formula; space group; functional; remark; result
Rb2AsSe(111) surface; P4/mmm, #123; ML-r2SCAN; -; surface formation energy 0.2 J/m^2
BaxPb1−xHfO3 (x = 0.5)/BaxSr1−xHfO3 (x = 0.5) interface, pseudomorphic on BaSn0.25Ge0.75O3(001); -; an ML model of a dielectric-dependent hybrid + spin-orbit coupling; this method failed a lab check; CBO (Ba0.5Sr0.5HfO3 − Ba0.5Pb0.5HfO3) 1.0 eV
Al0.26As0.08Sb0.09Se0.57 glass; -; ML-r2SCAN; a learned potential made the glass; ε(0) 12
amorphous Zn44Te29Bi27 oxide; -; ML-r2SCAN+rVV10; a learned potential made the glass; E 52 GPa